Estimates for ideal, clean interfaces

We ran ML-predicted r2SCAN+rVV10 on cubic LiGa(100) on orthorhombic BiF3(010) (remark: this method failed a lab check: work of separation) and found that its work per unit area to separate the interface into two free surfaces is 1 J/m2.
We ran ML-predicted r2SCAN+rVV10 on Im-3m Cr(110) on P6/mmm NbAu2(10-10) and found that its work per unit area to separate the interface into two free surfaces is 4.3 J/m2.